Surrogate-model predictions for known or invented materials (not first-principles results):

ML-r2SCAN+rVV10 run on tetragonal intermetallic Ba2MgPd3Bi4 [P-4m2, No. 115] finished: interband ε_2 at 3 eV = 11.5
ML-r²SCAN run on Ba3TiZr2O9 [P-3m1] finished: energy separation between the two lowest conduction bands = 0.00 eV
ML-r²SCAN run on tetragonal In4SiPt5 [P4/mmm, No. 123] finished: N(E_F) = 0.323 per eV per atom
ML-r2SCAN+U+rVV10 run on Sn2PdO6 [P-31m], at 300 K finished: κ_L along c = 15.6 W/m-K